Q: What does ML-r²SCAN+rVV10 give for RhNdO3 in Pnma?
A: The shear modulus μ is 71 GPa.

Task: estimate the ML-r2SCAN meta-GGA result for amorphous Mg18.5Sc15.8Al6.3La4.5O48.4N6.6 (remark: a learned potential made the glass).
Answer: estimated bandgap with tail states 3.05 eV

Q: What does ML-HSE06 + SOC give for the junction between InGaAs (In content 12.5%) and GaAsP (P content 6.25%), strained to GaAs (110) (remark: this method failed a lab check)?
A: The conduction-band offset (GaAs0.9375P0.0625 minus In0.125Ga0.875As) is 0.13 eV.

Q: What does ML-r2SCAN meta-GGA give for Pt5Zr in F-43m?
A: The ΔE_f is -0.69 eV per atom.

Task: estimate the ML-HSE06 + SOC result for the junction between In0.375Ga0.625As0.3125P0.6875 and GaAs, strained to GaSb (001) (remark: this method failed a lab check).
Answer: valence-band offset (In0.375Ga0.625As0.3125P0.6875 minus GaAs) -0.23 eV

Task: estimate the ML-r²SCAN+rVV10 result for Ni(111) bonded to ZrN(110) (remark: this method failed a lab check).
Answer: reversible work per unit area to separate the interface into two free surfaces 3.59 J m-2

Task: estimate the ML-r²SCAN+rVV10 result for TePd2 in Imma.
Answer: estimated band gap E_g 0.00 eV

Q: What does ML-HSE06 + SOC give for the junction between InGaP (In content 12.5%) and GaP, strained to GaAs (001) (remark: this method failed a lab check)?
A: The valence-band offset (In0.125Ga0.875P minus GaP) is -0.04 eV.

Q: What does ML-HSE06 + SOC give for In0.3125Al0.625Ga0.0625As0.625P0.375/GaAs on In0.25Ga0.75As(110) (remark: this method failed a lab check)?
A: The conduction-band offset (GaAs minus In0.3125Al0.625Ga0.0625As0.625P0.375) is -0.51 eV.

Q: What does ML-r2SCAN meta-GGA give for WNa5SbSe2S6 in I-4?
A: The ΔE_f is -0.93 eV per atom.

Q: What does ML-r²SCAN+U give for NiP2SeO9 in Pnma?
A: The hole effective mass is 8.6 m₀.

Q: What does ML-HSE06 + SOC give for the junction between Si0.03125Ge0.875Sn0.09375 and Ge, strained to GaAs (110) (remark: this method failed a lab check)?
A: The valence-band offset (Si0.03125Ge0.875Sn0.09375 minus Ge) is 0.17 eV.